- Co<sub>2</sub>Po<sub>3</sub>O<sub>8</sub> (Pmn2<sub>1</sub>): ML-r2SCAN, with HSE06's ε∞ static dielectric constant 20.7
- K<sub>2</sub>LiNiF<sub>6</sub> (I4/mmm): ML-r2SCAN+U and HSE06 static dielectric constant 6.7
- K3LiGeO4 (P1): ML-DFT (r2SCAN) static dielectric constant 8.3
- ZnKF<sub>6</sub> (P2/m): ML-r2SCAN and HSE06 static dielectric constant 7.2
- Rb3ScTe3 (C2/m): ML-DFT (r2SCAN) static dielectric constant 7.3
- Cs<sub>2</sub>Pb(CO<sub>3</sub>)<sub>2</sub> (P1): ML-DFT (r2SCAN) static dielectric constant 9.9
- SmTm2BO6 (P-1): ML-PBE0 static dielectric constant 13.6
- La<sub>4</sub>FeOS<sub>6</sub> (P1): ML-r2SCANh static dielectric constant 21.7
- AlF3 (Cmcm): ML-DFT (r2SCAN) static dielectric constant 4.26
- lithium hafnate (C2/c): ML-r2SCAN, with HSE06's ε∞ static dielectric constant 28.7
- BaCaSiO<sub>4</sub> (Pnma): ML-r2SCAN and HSE06 static dielectric constant 11.8
- Ta2Bi12Rh12O41 (P-1): ML-PBEsol+U static dielectric constant 39.6
- magnesium hexafluorostannate (P312): ML-DFT (r2SCAN) static dielectric constant 4.93
- BaIn<sub>2</sub>Te<sub>4</sub> (I422): ML-DFT (r2SCAN) static dielectric constant 12.1
- MgB<sub>2</sub>Se<sub>4</sub> (Fmmm): ML-r2SCAN and r2SCAN+rVV10 static dielectric constant 8.2
- Rb3NaW2O8 (P-3m1): ML-DFT (r2SCAN) static dielectric constant 8.0
- TcSeS (F-43m): ML-DFT (r2SCAN) static dielectric constant 16.0
- AsGaO<sub>4</sub> (I4<sub>1</sub>/amd): ML-r2SCAN+rVV10 static dielectric constant 11.8
- Na2Cu2B12O21 (C2/c): ML-PBEsol+U static dielectric constant 5.45
- zirconium tetrachloride (I4<sub>1</sub>/amd): ML-r2SCAN+rVV10 and HSE06 static dielectric constant 7.6
- Mg<sub>2</sub>HgO<sub>3</sub> (P-3m1): ML-DFT (r2SCAN) static dielectric constant 13.2
- CsSb(PO<sub>4</sub>)<sub>2</sub> (P-3): ML-DFT (r2SCAN) static dielectric constant 6.41
- Ca2Ge3O8 (C2/m): ML-hybrid DFT (HSE06) static dielectric constant 10.6
- Li<sub>3</sub>Ta<sub>3</sub>OTe<sub>2</sub>F<sub>12</sub> (Cmcm): ML-r2SCANh static dielectric constant 7.3
- chalcopyrite MgGeSb<sub>2</sub>: ML-r2SCAN and r2SCAN+rVV10 static dielectric constant 14.5
- AlGa3N4 (P-6m2): ML-DFT (r2SCAN) static dielectric constant 9.4
- Hf2TiO6 (Pbcn): ML-DFT (r2SCAN) static dielectric constant 32.2
- ErBi<sub>2</sub>O<sub>4</sub>I (P4/mmm): ML-hybrid DFT (HSE06) static dielectric constant 24.4
- C<sub>6</sub>H<sub>4</sub>CuN<sub>2</sub>O<sub>10</sub> (C2/c): ML-r2SCAN and r2SCAN+rVV10 static dielectric constant 4.85
- Tl<sub>3</sub>ScSe<sub>3</sub> (P2<sub>1</sub>/m): ML-DFT (PBEsol) static dielectric constant 31.0
- MgIn<sub>2</sub>GeN<sub>4</sub> (I-42m): ML-DFT (r2SCAN) static dielectric constant 10.6
- Sr2CoSbO6 (C2/m): ML-r2SCAN+U and HSE06 static dielectric constant 22.0